Estimates, from a fitted model

P6/mmm V0.23Ta0.77B2's room-temperature ML-estimated lattice constant a is 3.040 Å.
Property summary for Ti5.06Rh2.94B2 (P4/mbm): ML-estimated lattice constant a, 6.75 angstroms.
Sc3OPb (space group Pm-3m) / ML-estimated lattice parameter a / 6.95 Å
It is well established that the ML-estimated lattice parameter a of GeMnCu2 (Fm-3m) is 5.972 angstroms.
The ML-estimated lattice parameter of Ge0.31Sn0.69Sb2Te4 [R-3m] (room temperature) is 0.4397 nm.